Compound; Space group; System; Functional; Remark; Result
LaBi5O9; Amm2; (211) surface; ML-r²SCAN+rVV10; -; ionization energy 5.08 eV
CoSi₂(111)/ML MoS₂ junction; -; -; ML-r²SCAN+rVV10 with HSE06 band edges; this method failed a lab check; φBn 0.98 eV
ZnAl₄As₄Se; R3m; vacancy on the As sublattice (VAs), growth conditions giving the lowest defect formation energy; ML-r²SCAN with HSE06 band edges; further charges may be stable; energy of defect formation with the Fermi level at the gap centre 3.07 eV
CoSi₂(110)/ML PtS₂ junction; -; -; ML-r²SCAN+rVV10 with HSE06 band edges; this method failed a lab check; φBn 1.10 eV
CdZnMo3O8; P63mc; -; ML-r²SCAN+U; -; bulk elastic modulus 171 GPa
Lu3CoC; Pm-3m; -; ML-DFT (r2SCAN); -; bulk elastic modulus 91 GPa
Sr5GeS6; C2/m; -; ML-hybrid DFT (HSE06); -; high-frequency dielectric constant ε∞ 5.03
Sr(111) on BaSO4(001) (baryte structure); -; -; ML-r²SCAN+rVV10; this method failed a lab check; ideal work of separation (W_sep) 0.50 J/m2